Predictions of a model fitted to DFT for materials that may not exist (not simulated directly).

When a-W67B20N13 (3.281 g/cm3) is calculated with ML-r2SCAN+rVV10 (remark: a learned potential made the glass), the Young's modulus of elasticity is 510 GPa.
When B3 AlSb(100)/InNbO4(20-1) (C2/m), lattice match 2 is calculated with ML-r2SCAN+rVV10 with HSE06 band edges, the valence band offset Ev(AlSb) − Ev(InNbO4) is 3.46 eV.
When interstitial Se in CuAlSe2 (I-42d) is calculated with ML-r2SCAN with HSE06 band edges (remark: further charges may be stable), the trap level Et − Ev (1+/0) is 0.29 eV.
We ran ML-r2SCAN on SrNiAs3 (P-3m1) and found that its formation energy from the elements is -0.61 eV atom⁻¹.
We ran ML-r2SCAN+U and HSE06 on Rb7TlFe16F48 (Pmn21) and found that its static εr is 9.3.
We ran ML-r2SCAN on a dilute Sb solute in In (I4/mmm) and found that its solution energy referenced to the solute's elemental chemical potential is 0.38 eV.
When single-layer MoSe2/AuIn2(111) is calculated with ML-r2SCAN+rVV10 with HSE06 band edges (remark: this method failed a lab check), the barrier height ΦBn is 0.61 eV.
When Mg20Al2Ag2SbS23 (P-4m2) is calculated with ML-r2SCAN+rVV10, the average lattice thermal conductivity κL at 300 K without isotope scattering (Boltzmann transport equation, r2SCAN) is 3.6 W/(m K).